Predictions of a model fitted to DFT for real and hypothetical materials (not first-principles results)

ML-r2SCAN+rVV10 gives BaPbCl2F2 in No. 195 an electron band mass of 1.46 mₑ.
ML-HSE predicts that RaTcF6 in No. 166 has an estimated band gap of 4.42 eV.
ML-r2SCAN with HSE06 band edges predicts that selenium at the bromine position (SeBr) in Li2MgBr4 in No. 65 (in the growth that favours it most) (remark: further charges may be stable) has a defect formation energy at mid-gap of 0.62 eV.
ML-r²SCAN predicts that Sc3Ta5H13Pt in Cm has an estimated band gap of 0.00 eV.
ML-HSE predicts that Sr5Ti2N6(11-1) in No. 15 (from the bulk band edges) has an ionisation energy of 2.63 eV.
ML-PBEsol + SOC gives BeFe2Pd5Rh in No. 44 a room-temperature resistivity of 12.7 micro-ohm cm.
ML-r²SCAN gives KF in P2/m a r2SCAN electronic dielectric constant of 1.94.
ML-r²SCAN gives La4Pd3Pt in No. 25 an estimated band gap of 0.00 eV.
ML-r2SCAN+rVV10 gives a film of TiAlN2(001) [rock salt (100)] on PdTe(0001), lattice match 4 (remark: this method failed a lab check) an ideal work of separation (W_sep) of 1.94 J/m².
ML-r2SCAN+U predicts that Zr2Ti3Pd10Se20 in No. 186 has an estimated band gap of 0.13 eV.
ML-r2SCAN with HSE06 band edges predicts that the MgLa–ZnO(10-10) interface (remark: this method failed a lab check) has an electron Schottky barrier of -0.21 eV.
ML-r2SCAN+D3 gives a-Sb–S (40 at.% Sb and 60 at.% S) (remark: a learned potential made the glass) an estimated E_gap (excl. tail states) of 1.79 eV.
ML-r2SCAN+U gives SrCdFeTaO6 in R3 an estimated band gap of 2.81 eV.
ML-r²SCAN gives Cs2RbPO4 in No. 70 a shear modulus G of 11.5 GPa.
ML-r²SCAN gives the TaS2–Si(001) interface, with segregated Se a γ_int of 0.44 J/m².
ML-r²SCAN gives caesium hydrogen selenate (CsHSeO4) in No. 14 an estimated band gap of 4.77 eV.
ML-RPBE predicts that Ti2Te2O(100) in No. 36 has an E_ads(S) from RPBE of -0.64 eV.
ML-r2SCAN+rVV10 predicts that Fe14CoGe6C(100) in No. 12 has a surface formation energy of 1.76 J/m².
ML-HSE06 + SOC predicts that the Cd0.25Mg0.75S0.0625Te0.9375/Cd0.875Zn0.125Te heterojunction on a (001) CdTe substrate (remark: this method failed a lab check) has an E_c(Zn0.125Cd0.875Te) - E_c(Cd0.25Mg0.75S0.0625Te0.9375) of -0.58 eV.
ML-r²SCAN gives EuCs2F5 in No. 62 a valence-band hole effective mass of 37 mₑ.
ML-r²SCAN gives Sr2FeMnO5 in No. 36 an electron band mass of 5.1 mₑ.
ML-r2SCAN+rVV10 gives a film of CaZrO3(001) on HfGeTe4(010) (remark: this method failed a lab check) an ideal work of separation (W_sep) of 0.34 J/m².
an ML model of the study of adsorption in HSE06+D4 (starting from r2SCAN's structures) gives TiNi4Pd(111) in No. 216 an adsorption energy E_ads of OH calculated using HSE06 with the D4 dispersion correction of -1.12 eV.
ML-r2SCAN+rVV10 gives Na6MnS4(11-20) in No. 186 (from the bulk band edges) an ionisation energy of 3.19 eV.